Properties predicted by machine learning for known or invented materials.

ML-r2SCAN with HSE06's shift run on La0.6Si0.34B0.06O0.767N0.602 glass (remark: a learned potential made the glass; this method failed a lab check) finished: predicted Tauc gap = 3.6 eV
ML-hybrid DFT (HSE06) run on andalusite-type Al2GeO5, (110) facet, from the bulk band edges finished: ionization energy = 10.4 eV
ML-DFT (r2SCAN) run on 74.2ZrO2-25.8Nb2O5 glass (mol%) (remark: a learned potential made the glass) finished: static dielectric constant = 24
ML-DFT (r2SCAN) run on Ca5Pt2Bi [I4/mcm], (112) facet finished: work function = 2.6 eV
ML-r2SCAN+rVV10 run on In(101) in contact with GeO2(100) (rutile structure) (remark: this method failed a lab check) finished: work of separation = 0.5 J/m²
ML-DFT (r2SCAN) run on Fe3SbO6 [P-3] finished: electron effective mass = 7 electron masses
ML-r2SCAN+rVV10 run on Sr2LaP3 [Pbca] finished: electron effective mass = 0.7 electron masses
ML-DFT (PBEsol) run on DyNiZn [I4/mmm], (100) facet finished: work function = 3.6 eV
ML-RPBE run on CaLuIr4 [F-43m], (110) facet finished: adsorption energy of NH by RPBE = -0.6 eV
ML-hybrid DFT (HSE06) run on Cs3Fe12AgGeAsSe15 [P-1] finished: electronic permittivity = 7.4
ML-DFT (r2SCAN) run on Ce5Ir4 [Pnma] finished: predicted band gap = 0.0 eV
ML-DFT (r2SCAN) run on Zr5Ti10Co15W2 [Cm] finished: predicted band gap = 0.0 eV
ML-r2SCAN+U run on Mg3TaMn4Fe4O17 [P4/mmm] (remark: without LO-TO splitting) finished: highest zone-center phonon = 736 cm⁻¹
ML-r2SCAN with HSE06 band edges run on scandium orthotantalate (ScTaO4) [P2/c], interstitial Ta (remark: further charges may be stable) finished: transition level above valence band (0/-1) = 4.8 eV
ML-r2SCAN+rVV10 with HSE06 band edges run on tetragonal CuMnAs(001)/cubic SrO(100) contact, fit 2 (remark: this method failed a lab check) finished: electron barrier = 1.8 eV
ML-HSE06 + spin-orbit coupling run on Zn0.4375Cd0.5625Se/MgSe0.75Te0.25 grown on InP(001) (remark: this method failed a lab check) finished: electron barrier from the first layer into the second = 1.0 eV
ML-DFT (r2SCAN) run on CeNi2P2 [I4/mmm], (101) surface finished: surface energy = 1.3 J/m²
ML-DFT (r2SCAN) run on Y2PtSi [Amm2] finished: plasma frequency = 3.0 eV
ML-DFT (r2SCAN) run on Zr4GeC2As [P-6m2] finished: bulk modulus = 158 GPa
ML-r2SCAN+rVV10 run on trigonal SiO2(10-10)/cubic Dy2O3(110) interface (remark: this method failed a lab check) finished: work of separation = 3.0 J/m²
ML-HSE06 + spin-orbit coupling run on MgS0.25Te0.75/Zn0.6875Mg0.3125Te grown on MgS0.3125Te0.6875(001) (remark: this method failed a lab check) finished: hole barrier from the first layer into the second = -0.5 eV
ML-PBEsol + spin-orbit coupling run on BaIn6Ga2 [P4/mmm] finished: phonon-limited resistivity at 300 K = 27 μΩ cm
ML-r2SCAN+rVV10 with HSE06 band edges run on rhombohedral PdCoO2(0001)/hexagonal CdS(11-20) contact (remark: this method failed a lab check) finished: electron barrier = 0.1 eV
ML-DFT (r2SCAN) run on 48.3SiO2-39.3ZnO-12.4La2O3 glass (mol%) (remark: a learned potential made the glass) finished: static dielectric constant = 11
ML-DFT (r2SCAN) run on calcium nitride fluoride (Ca2NF) [I41/amd] finished: electron effective mass = 0.4 electron masses
ML-DFT (r2SCAN) run on Tm2LuPt2 [R-3] (remark: 4f levels left out) finished: predicted band gap = 0.0 eV
ML-DFT (r2SCAN) run on crystalline WZrC2 on amorphous HfO2 (remark: a learned potential made the glass; this method failed a lab check) finished: effective work function = 4.0 eV
ML-DFT (r2SCAN) run on Ru alloyed with B (T = 650 K) finished: free energy of segregation to grain boundaries = -1.6 eV
ML-DFT (r2SCAN) run on Sc2MoO6 [P42/mnm] (remark: without LO-TO splitting) finished: highest zone-center phonon = 830 cm⁻¹
ML-DFT (r2SCAN) run on 4H-SiC(0001) covered by Cr finished: interface energy = 2.3 J/m²
ML-r2SCAN+rVV10 with HSE06 band edges run on tetragonal Ga2AsP(100) [zincblende (110)]/stannite Ag2ZnSnS4(110) junction, fit 2 finished: valence offset (film less substrate) = 0.6 eV
ML-r2SCAN+rVV10 with HSE06 band edges run on ML SnS/CoSi2(111) interface (remark: this method failed a lab check) finished: electron barrier = 1.3 eV